# Predictions of a model fitted to DFT for possibly hypothetical materials (not first-principles results)

ML-PBE0 run on HfO2 [P21/c], Nb on Hf's site (remark: further charges may be stable) finished: E(0/1−) - E_VBM = 4.67 eV
ML-r2SCAN with HSE06 band edges run on AgCuCdSiSe4 [I-4, No. 82], lithium-for-cadmium substitution (LiCd) (remark: further charges may be stable) finished: E(0/1−) - E_VBM = 0.06 eV